Machine-learning estimates, not calculations

## wurtzite AlN in P63mc, Sb on Al's site next to interstitial Na
estimated HSE06 results
neutral-state association energy: 1.33 eV